Task: estimate the ML model of the study of adsorption in HSE06+D4 (starting from r2SCAN's structures) result for Ca3AlCu4Pt (100) (Cmme).
Answer: H* adsorption energy ΔE_ads (hybrid DFT, HSE06+D4) -0.71 eV